Estimates, from a fitted model

Table. ML-estimated formation enthalpy [eV/atom].
PaF5 is -3.88
U5Bi3 is -0.30
Y2.9Th0.1Fe5O12 is -2.60
Rb2AgPuCl6 is -2.05
Cu5NpO6 is -1.37
Rb2PuKBr6 is -2.01
Np6Br7 is -1.43
Th3Pt2 is -1.04
Ba3Sr2Ce3U2O17 is -3.49
PaI5 is -1.01
Pu2S3 is -2.14
PaFeSe4 is -0.99
Th5Ag3 is -0.15
UWO5 is -2.86